# Estimates from a network trained on simulations (not calculations)

When InIr₃Si₂Se₃ in P2₁2₁2₁ is calculated with ML-HSE06, the estimated energy band gap is 1.15 eV. When La₂PdPt₃Sn₄ in P4̄m2 is calculated with ML-r2SCAN, the E_f is -0.96 eV per atom. When an Y₂SiO₅(101̄)/tetragonal BaZrO₃(110) stack is calculated with ML-r2SCAN+rVV10 (remark: this method failed a lab check), the work of separation (WoS) is 1.75 J/m². We ran ML-r2SCAN+rVV10 with HSE06 band edges on a N_Te center in SrZn₇Te₈ in F4̄3m (growth conditions giving the lowest defect formation energy) (remark: further charges may be stable) and found that its formation energy with the Fermi level at midgap is 1.67 eV. When diyttrium tricarbonate in I2₁3 is calculated with ML-HSE06, the εs is 7.8. When Y3AsSe2 in R-3m is calculated with ML-r2SCAN, the estimated energy band gap is 0.00 eV. When ML SnSe in contact with AuAl₂(111) is calculated with ML-r2SCAN+rVV10 with HSE06 band edges (remark: this method failed a lab check), the n-type SBH is 0.67 eV. When the Cs₂AgYCl₆ (211) surface in Fm3̄m is calculated with ML-r2SCAN, the ionisation energy is 6.51 eV. When La3NiSn3Ge2 in P-62m is calculated with ML-r2SCAN, the E_f is -0.73 eV per atom. When β-(In₀.₁₂₅Ga₀.₈₇₅)₂O₃/β-(Al₀.₆₂₅Ga₀.₃₇₅)₂O₃, (2̄01) orientation, at the in-plane lattice constant of β-Al₁.₂₅In₀.₅Ga₀.₂₅O₃ is calculated with an ML model of a dielectric-dependent hybrid+SOC (remark: this method failed a lab check), the valence band discontinuity ΔEv (positive if higher in β-In₀.₂₅Ga₁.₇₅O₃) is 0.37 eV. We ran ML-r2SCAN on a-Al₂O₃-SiO₂-HfO₂ (molar ratio 29:37.4:33.5) (remark: a learned potential made the glass) and found that its εs is 9.1. We ran ML-r2SCAN on amorphous La70Hf30 oxynitride with 13% N (remark: a learned potential made the glass) and found that its εs is 24.9. We ran ML-r2SCAN on Zr5Sc3P8 in Aem2 and found that its plasma frequency is 4.06 eV. We ran ML-r2SCAN on Ca₉Cd₇As₂O₂₁ in I4̄2d and found that its mh is 3.04 m_0. We ran ML-HSE06 on ordered Sn₀.₅Ge₀.₅S in Cc and found that its estimated energy band gap is 1.39 eV. When Ba4IrO6 in R-3c is calculated with ML-HSE06, the electron effective mass m* is 3.8 m_0. We ran ML-r2SCAN+rVV10 on R-3m Ba3As2O8(01-12) on Fm-3m Mg2Sn(110), fit 2 (remark: this method failed a lab check) and found that its work of separation (WoS) is 0.84 J/m². When Fe2Co2Pd3Pt2Au3 in P31m is calculated with ML-PBEsol, the bulk modulus K is 198 GPa. We ran ML-r2SCAN+rVV10 on amorphous Ge oxynitride with 66% N (remark: a learned potential made the glass) and found that its elastic modulus is 111 GPa. When ErBi on Si(111) is calculated with ML-r2SCAN with HSE06 band edges (remark: this method failed a lab check; 4f levels left out), the n-type SBH is 0.39 eV. We ran ML-r2SCAN on crystalline Ir₃Ni deposited on a-ZrO₂ (remark: a learned potential made the glass; this method failed a lab check) and found that its Φm,eff is 4.89 eV. When In₀.₃₇₅Al₀.₀₆₂₅Ga₀.₅₆₂₅As/InAs, (001) orientation, at the in-plane lattice constant of InP is calculated with ML-HSE06+SOC (remark: this method failed a lab check), the conduction band discontinuity ΔEc (positive if higher in InAs) is -0.27 eV. When Sm on Sr's site in Sr2Ni2O2SeS in P3m1 is calculated with ML-DD-RSH-CAM (remark: further charges may be stable; 4f levels left out), the (+1/0) thermodynamic transition level above the valence band edge is 2.51 eV. When Sr3SO in Pm-3m is calculated with ML-r2SCAN, the bulk modulus K is 52 GPa. We ran ML-r2SCAN+rVV10 on Au₂SiS₃ in Cmc2₁ (temperature: 300) and found that its average LTC at 300 K excluding isotope scattering, from r2SCAN Boltzmann transport calculations is 2.75 W/m-K. When SrSm₂Se₄ in I4̄2d is calculated with ML-r2SCAN+rVV10, the E_f is -2.27 eV per atom. We ran ML-HSE06 on a V_O (q = 0) center in K₂Ge₂TaNbO₁₀ in P1̄ (oxygen-rich environment) and found that its defect formation enthalpy ΔHf is 3.46 eV. We ran an ML model of a dielectric-dependent hybrid+SOC on CaZr₀.₅Hf₀.₅O₃/Ba₀.₅Sr₀.₅HfO₃, (001) orientation, at the in-plane lattice constant of KNbO₃ (remark: this method failed a lab check) and found that its conduction band discontinuity ΔEc (positive if higher in Ba₀.₅Sr₀.₅HfO₃) is -0.43 eV. When SiAg₆Sn₂Hg₃Te₃S₉ in P1 is calculated with ML-r2SCAN+rVV10, the electron effective mass m* is 0.161 m_0. We ran ML-r2SCAN on C3H8N10O in P-1 and found that its mean linear CTE at 300 K is 22.7 ×10⁻⁶ K⁻¹. We ran ML-r2SCAN+rVV10 on R-3m Cs2O(0001) on Im-3m Ta(110) (remark: this method failed a lab check) and found that its work of separation (WoS) is 0.53 J/m². When LaPd5 on InGaAs2(110) is calculated with ML-r2SCAN with HSE06 band edges (remark: this method failed a lab check), the n-type SBH is -0.01 eV.